According to ML-r2SCAN, monoclinic Li2Zn7In3Ga5As6S11 in Cm, #8 has an incompressibility of 63 GPa. At the ML-r²SCAN+U level, monoclinic Y7Al16TcN32 in C2, #5 shows an incompressibility of 172 GPa. According to ML-r²SCAN+rVV10, monoclinic Ru2InSb5 in P21/c, #14 has an incompressibility of 102 GPa. According to ML-r2SCAN, LaRh3Ge2 in P6/mmm has an incompressibility of 166 GPa. At the ML-r2SCAN level, Sr7Sc7Fe9Ge8 in P-42m shows an incompressibility of 55 GPa. According to ML-r2SCAN, HgPd4Se2F4 in P-42m has an incompressibility of 62 GPa. At the ML-r2SCAN level, BaMg3Cu6Si2 in Cmmm shows an incompressibility of 75 GPa. According to ML-r²SCAN+rVV10, C15H14FNO4 in Imm2 has an incompressibility of 14 GPa.